{"compound": "Ge2 Lu1 Mg2 O9 Y1", "space_group": "C2/m", "method": "ML-DD-RSH-CAM", "predicted energy gap [eV]": 7.10}